Approximate values from a learned model for materials that may not exist.

* Ga4ScHf4Y3 (No. 6): ML-DFT-r2SCAN imaginary part of the interband dielectric function at 1.25 eV 28
* ordered Cs0.5K0.5CaLaTe3 (No. 13): ML-DFT-HSE06 predicted Eg^dir 2.2 eV
* Si2N3H (No. 36): ML-DFT-HSE06 bandgap calculated with spin–orbit coupling (SOC) 6.4 eV
* Y5AgTe8 (No. 216): ML-DFT-r2SCAN ionic contribution to the dielectric constant 5